Machine-learning estimates, not calculations

Fm-3m NaF(100) on I-42m Cu2CdSnTe4(001) by ML-r2SCAN+rVV10 => work of separation 0.26 J m⁻²
LaMg(100) (Pm3̄m)/Al(100) (Fm3̄m) by ML-r2SCAN+rVV10 => work of separation 2.22 J m⁻²
Pd(111) bonded to Mg-ended cubic perovskite-type KMgF₃(001) by ML-r2SCAN+rVV10 (remark: this method failed a lab check: a work of adhesion's change between two substrates) => work of separation 0.62 J m⁻²
I4/mmm Pt2Si(100) on P-3m1 Ta2C(01-11) by ML-r2SCAN+rVV10 => work of separation 3.52 J m⁻²